ML estimates (not simulated directly)

| crystal | symmetry | theory | remark | result |
|---|---|---|---|---|
| Mo-ended CuAl2-type Mo₂B (001) with an Al₃Sc (111) overlayer | - | ML-r2SCAN+rVV10 | this method failed a lab check | work of adhesion (at most twice the metal's surface energy) 3.06 J/m² |
| Mn₂Nb₃Zr | P4/mmm | ML-r²SCAN | probably metallic, and in good metals electrons carry most of the heat | minimum lattice thermal conductivity 0.799 W/(m K) |
| VTe | P4/nmm | ML-r2SCAN+rVV10 | - | Young's modulus 46.2 GPa |
| Pt₈Rh₂Sr | Pbam | ML-r²SCAN | - | resistivity times mean free path along best axis 9.1 ×10⁻¹⁶ Ω m² |